A fitted model's guesses:

Ag3Ge5P6 (I-43m), H_i | an ML model of the study of a defect (r²SCAN, against HSE06's band edges) (remark: further charges may be stable) | ΔH_f of the defect at E_F = E_VBM + E_g/2 in its most favorable growth limit: 1.47 eV
GaN(000-1)/CuS interface | ML-DFT (r2SCAN) | interface energy: 1.38 J/m^2
a-Sn0.68In0.26Ga0.06O1.84 | ML-r²SCAN+rVV10 (remark: a learned potential made the glass) | formation energy E_f: -1.77 eV/atom
HgCd3Te4 (I-42m), V_Hg, growth conditions giving the lowest defect formation energy | ML-r²SCAN+rVV10 with HSE06 band edges (remark: further charges may be stable) | formation energy with the Fermi level at midgap: 1.23 eV